ML estimates for real and hypothetical materials (not simulated directly).

At the ML-r2SCAN with HSE06 band edges level, Be on the Se site (Be_Se) in BeSe in #186 (remark: further charges may be stable) shows a transition level above valence band (+1/0) of 1.98 eV.

At the ML-r2SCAN+rVV10 with HSE06 band edges level, Mg substituting for Cu (Mg_Cu) in CuYBaSe3 in #63 (remark: further charges may be stable) shows a transition level above valence band (+1/0) of 1.73 eV.

According to ML-r2SCAN+rVV10 with HSE06 band edges, a H interstitial (H_i) in Ba5Sb4 in #64 (remark: further charges may be stable) has a transition level above valence band (+1/0) of 0.32 eV.

According to ML-hybrid DFT (HSE06), P substituting for Ge (P_Ge) in GeS2 in #43 (remark: further charges may be stable) has a transition level above valence band (+1/0) of 2.31 eV.

At the ML-r2SCAN with HSE06 band edges level, F on O's site in Cs2Bi2(TeO3)3F2 in Cm (remark: further charges may be stable) shows a transition level above valence band (+1/0) of 2.50 eV.

According to ML-r2SCAN+rVV10 with HSE06 band edges, a native S interstitial (S_i) in AlAgS2 in #122 (remark: further charges may be stable) has a transition level above valence band (+1/0) of 0.56 eV.

According to ML-r2SCAN with HSE06 band edges, a native Mo interstitial (Mo_i) in Mo3Sc2O12 in #60 (remark: further charges may be stable) has a transition level above valence band (+1/0) of 4.45 eV.

At the ML-r2SCAN with HSE06 band edges level, O vacancy in Gd2O3 in P-3m1 (remark: further charges may be stable) shows a transition level above valence band (+1/0) of 4.19 eV.

According to ML-hybrid DFT (HSE06), Fe substituting for In (Fe_In) in AlInN2 in #26 (remark: further charges may be stable) has a transition level above valence band (+1/0) of 0.12 eV.

According to ML-hybrid DFT (HSE06), I substituting for Te (I_Te) in RbBTe3 in #14 (remark: further charges may be stable) has a transition level above valence band (+1/0) of 0.73 eV.

At the ML-hybrid DFT (HSE06) level, Pd substituting for Ga (Pd_Ga) in GaHg2CuS4 in #82 (remark: further charges may be stable) shows a transition level above valence band (+1/0) of 0.21 eV.

According to ML-DD-RSH-CAM, N on O's site in InGeO3 in P-31m (remark: further charges may be stable) has a transition level above valence band (+1/0) of 1.15 eV.

According to ML-hybrid DFT (HSE06), Pm on Cu's site in CuSi2P3 in Cc (remark: further charges may be stable; 4f levels left out) has a transition level above valence band (+1/0) of 0.86 eV.

According to ML-hybrid DFT (HSE06), Br substituting for Te (Br_Te) in Cd3MgTe4 in #215 (remark: further charges may be stable) has a transition level above valence band (+1/0) of 1.99 eV.

According to ML-hybrid DFT (HSE06), a native O interstitial (O_i) in MoMgSeO6 in #18 (remark: further charges may be stable) has a transition level above valence band (+1/0) of 1.18 eV.

According to ML-r2SCAN with HSE06 band edges, P vacancy in HgZn3Si21P3 in P-3m1 (remark: further charges may be stable) has a transition level above valence band (+1/0) of 0.26 eV.